Approximate values from a learned model for real and hypothetical materials.

Calculations on the (10-2) surface of MnInCr2O6 (P1) (from the bulk band edges) with ML-r2SCAN+U yield an ionization energy of 5.45 eV. Calculations on In0.625Al0.375P/GaAs0.5625Sb0.4375 on Si(001) with ML-HSE06 + spin-orbit coupling (remark: this method failed a lab check) yield a valence-band offset (first layer minus the second layer) of -1.19 eV. With ML-r2SCAN+rVV10 with HSE06 band edges, we obtain for Pm-3m strontium titanate (110) on top of R-3m sodium yttrium sulfide (0001) a valence-band offset (film minus the substrate) of -2.14 eV. Calculations on boron phosphide (110) with a zirconium digermanide overlayer with ML-r2SCAN with HSE06 band edges (remark: this method failed a lab check) yield a barrier height ΦBn of 1.36 eV. Calculations on a dilute Co dopant in hexagonal aluminum (No. 194) with ML-r²SCAN yield an impurity solution energy relative to its pure element of -0.62 eV. With ML-HSE06, we obtain for tetragonal Cs2Li8LuSc9Ge10O40 (No. 81) (remark: without LO-TO splitting) a highest-frequency Γ mode without LO–TO splitting of 859 cm^-1. Calculations on rhombohedral Mg6CuO7 (No. 148) with ML-r2SCAN, quasi-harmonic to first order yield a r²SCAN orientation-averaged coefficient of linear thermal expansion at 300 K of 11.2 10⁻⁶/K. With ML-HSE06, we obtain for monoclinic SbVO5 (11-2) (No. 14) (from the bulk band edges) an ionization energy of 9.93 eV.